Within ML-r2SCAN+rVV10, Hf (0001) on AlN (10−10) (remark: this method failed a lab check) is found to have a reversible work per unit area to separate the interface into two free surfaces of 3.08 J/m^2. Pb(111) on KCl(110) (rock salt structure) was studied in ML-r2SCAN+rVV10 (remark: this method failed a lab check), where its reversible work per unit area to separate the interface into two free surfaces equals 0.24 J/m^2. Within ML-r2SCAN+rVV10, Sr (111) on LiTaO3 (10−10) (remark: this method failed a lab check) is found to have a reversible work per unit area to separate the interface into two free surfaces of 1.33 J/m^2. Bi (0001) on Ta-ended Ta2B (001) was studied in ML-r2SCAN+rVV10 (remark: this method failed a lab check), where its reversible work per unit area to separate the interface into two free surfaces equals 1.95 J/m^2. Within ML-r2SCAN+rVV10, Zn (0001) on HfN (110) (remark: this method failed a lab check) is found to have a reversible work per unit area to separate the interface into two free surfaces of 2.46 J/m^2. Mg (0001) on Ta2O5 (111) was studied in ML-r2SCAN+rVV10 (remark: this method failed a lab check), where its reversible work per unit area to separate the interface into two free surfaces equals 0.99 J/m^2. Ca (001) on Mg-ended KMgF3 (001) was studied in ML-r2SCAN+rVV10 (remark: this method failed a lab check), where its reversible work per unit area to separate the interface into two free surfaces equals 0.53 J/m^2. Within ML-r2SCAN+rVV10, Mg (0001) on NaTaO3 (001) (remark: this method failed a lab check) is found to have a reversible work per unit area to separate the interface into two free surfaces of 0.96 J/m^2. Within ML-r2SCAN+rVV10, Ir(001) on ZrN(110) (rock salt structure) (remark: this method failed a lab check) is found to have a reversible work per unit area to separate the interface into two free surfaces of 4.54 J/m^2. Within ML-r2SCAN+rVV10, K (110) on TeO2 (100) (remark: this method failed a lab check) is found to have a reversible work per unit area to separate the interface into two free surfaces of 1.39 J/m^2. Ta (110) on Sc2Si2O7 (111) was studied in ML-r2SCAN+rVV10 (remark: this method failed a lab check), where its reversible work per unit area to separate the interface into two free surfaces equals 1.88 J/m^2. Within ML-r2SCAN+rVV10, Re (0001) on α-cristobalite-structured SiO2 (001) (remark: this method failed a lab check) is found to have a reversible work per unit area to separate the interface into two free surfaces of 2.30 J/m^2. Pd (111) on Pd2Si (0001) was studied in ML-r2SCAN+rVV10 (remark: this method failed a lab check), where its reversible work per unit area to separate the interface into two free surfaces equals 3.45 J/m^2. Mo (110) on W2B (101) was studied in ML-r2SCAN+rVV10 (remark: this method failed a lab check), where its reversible work per unit area to separate the interface into two free surfaces equals 5.43 J/m^2. Nb (110) on SnO2 (101) was studied in ML-r2SCAN+rVV10 (remark: this method failed a lab check), where its reversible work per unit area to separate the interface into two free surfaces equals 4.42 J/m^2. Within ML-r2SCAN+rVV10, Hf (0001) on MgWO4 (−111) (remark: this method failed a lab check) is found to have a reversible work per unit area to separate the interface into two free surfaces of 2.86 J/m^2.